Estimated by a model fitted to DFT

Task: estimate the surrogate r²SCAN result for Te migration by the interstitial mechanism in BeO (space group P63mc) (wurtzite, charge 0).
Answer: migration barrier 1.48 eV

Q: What does estimated HSE06 give for migration of the Ca interstitial in monoclinic InGaZnO4 (IGZO) (space group P2/m, #10) (ordered crystalline, +2 charge state)?
A: The migration barrier is 1.04 eV.